Properties predicted by machine learning:

ML-r²SCAN run on a-Al-Si-O-N (cation ratio Al:Si = 54:46, N/(N+O) = 0.1) (remark: a learned potential made the glass) finished: formation energy E_f = -2.79 eV atom⁻¹
ML-r²SCAN with HSE06 band edges run on BaMg2N2 (P-3m1), interstitial Mg (remark: further charges may be stable) finished: (+/0) charge transition level above the VBM = 2.24 eV
ML-r²SCAN with HSE06's shift run on amorphous Si60K21P12W7 oxide (remark: a learned potential made the glass; this method failed a lab check) finished: predicted Tauc optical gap = 5.10 eV
ML-r²SCAN run on LaRhSn₃ (Pm3̄m) finished: bare plasma frequency ωpl = 3.25 eV
ML-r²SCAN run on U₂Nb₅Pb₈N₁₆ (P1) finished: predicted bandgap energy = 0.00 eV
ML-r²SCAN+U run on LiCoSiO₄ (P4₁22) finished: hole mass = 7.3 m_e
ML-r²SCAN+rVV10 run on C12H10F4 (P-1) finished: electron effective mass = 3.7 m_e
ML-r²SCAN run on RaSr₁₁Al₄O₁₆F₄ (P422) finished: ε(0) = 15.8
ML-r²SCAN run on La2ThSe5 (Pnma) finished: optical dielectric constant calculated with r2SCAN = 8.3
ML-r²SCAN with HSE06's shift run on a-Ga–As–Se–S (20 at.% Ga, 17 at.% As, 32 at.% Se and 31 at.% S) (remark: a learned potential made the glass; this method failed a lab check) finished: predicted Tauc optical gap = 1.68 eV
ML-r²SCAN run on C₁₈H₁₈Cl₂O (P1̄) finished: ε(0) = 3.71
ML-r²SCAN+rVV10 run on a-Hf₀.₅₁Al₀.₂₈Zr₀.₂₁Ox (remark: a learned potential made the glass) finished: ΔEf = -3.59 eV atom⁻¹